# Properties predicted by machine learning for materials that may not exist

Compound, Symmetry, Method, Vibrational free energy (600 K) [meV/atom]
CoCu intermetallic, P4/nmm, ML-r2SCAN, -129
As2BaCrO7, P-1, ML-r2SCAN+U, -54